Rough figures, taken from calculations and perturbed at random.

The approximate r²SCAN result for the segregation energy (from the interior of GaN) of B replacing Al or Ga at the interface of Al0.25Ga0.75N grown on GaN(0001) (0.71×10¹⁴ per cm²) is 0.07 eV.
Entry for O at an interstitial site adjacent to B at the Si position in 4H-SiC (P6_3mc) (remark: B_Si–O_i can rearrange into a lower defect): approximate HSE binding energy (positive if they attract) (Fermi level at mid-gap) = 1.02 eV.
The approximate r2SCAN+rVV10 with HSE06 band edges result for the hole barrier of an α-Ga(001)/cubic C(111) stack (remark: this method failed a lab check: a barrier's change between two metals on one substrate) is about 1.43 eV.
The predicted shift of the band offsets (AlN less GaN) for Fe replacing Al or Ga at the interface of AlN grown on GaN(0001) (2.85×10¹⁴ per cm²), using approximate r²SCAN, is -0.05 eV.
For the rhombohedral Bi2Te3(0001)/trigonal Cs2PtC2(10-10) heterojunction, the conduction offset (film less substrate) expected from approximate r2SCAN+rVV10 with HSE06 band edges is about -2.10 eV.
